Predictions of a model fitted to DFT for possibly hypothetical materials (not simulated directly).

Calculations on GdScS$_{3}$ (Pnma, No. 62) (evaluated at temperature T = 300 K) with ML-DFT-r2SCAN yield a lattice thermal conductivity of a polycrystal with 100 nm grains of 1.55 W m⁻¹ K⁻¹. Calculations on Ra$_{4}$Ti$_{5}$Pb$_{6}$O$_{20}$ (P4$_{2}$/mbc, No. 135) (evaluated at temperature T = 300 K) with ML-DFT-r2SCAN yield a lattice thermal conductivity of a polycrystal with 100 nm grains of 1.56 W m⁻¹ K⁻¹.